Estimates, from a fitted model

For each compound: ML-estimated high-frequency dielectric constant; ML-estimated thermal conductivity k [W/(cm K)]; ML-estimated bulk modulus [GPa]
Ag3HgI2Cl3 is 4.3 0.0020 19.7
Mn2CdO4 is 4.9 0.041 165
cerium copper oxide (Ce2Cu3O6) is 6.8 0.037 135
FeLiSe2 is 7.8 0.044 32.9
strontium barium oxide (Sr0.75Ba0.25O) is 3.6 0.027 87
copper bismuth telluride (CuBi2Te4) is 26 0.008 34.4
WSe1.88S0.12 is 12 0.23 53
strontium europium zinc phosphide (Sr2EuZn3P4) is 10 0.024 58
O14Ti5Zn4 is 4.8 0.033 170
Al0.92Cr0.08CuSe2 is 6.3 0.027 73
Ge3(SbO3)4 is 3.8 0.030 37.5
rubidium iron bromide (Rb2FeBr4) is 2.9 0.008 15.7
CdMg3Ti4O12 is 4.5 0.030 166
iridium iron phosphide (IrFe4P12) is 19 0.17 171
calcium dysprosium silver telluride (CaDyAgTe3) is 8 0.008 40.8
R-3m Bi1.67Sb0.33SnTe4 is 37 0.0064 34.5
Li4Cr0.9Mo0.1SbO6 is 3.7 0.024 107
indigane is 4.7 0.048 16.4
Pmmn LiP2O5 is 2.5 0.034 45.1
cadmium hydride (CdH2) is 5.2 0.037 28.4
cesium ozonide (I4/mcm) is 2.5 0.008 16.1
magnesium barium neodymium oxide (Mg2Ba2Nd12O22) is 4.3 0.017 131
Sb3P4O14 is 3.3 0.029 36.0
selane is 3.3 0.042 7.9